Surrogate-model predictions

| compound | theory | separation work [J m⁻²] |
|---|---|---|
| P-6m2 TaN(11-20) on P63/mcm Nb5N6(0001) | ML-r²SCAN+rVV10 | 2.63 |
| I4/mmm TaNi2(001) on Fm-3m YSb(100) | ML-r²SCAN+rVV10 | 2.82 |